Machine-learning estimates, not calculations

wurtzite GaN, one N atom in an interstitial position immediately neighbouring W substituting for Ga; ML-predicted HSE06 (remark: shallow levels aren't counted); thermodynamic +2/+1 level above the valence band: 1.56 eV
HfZrO4 (Pc), complex of Na at a Hf site and Si substituting for Zr, an ordered alloy; ML-predicted HSE06 (remark: shallow levels aren't counted); ε(-1/-3) referenced to the valence band edge: 1.77 eV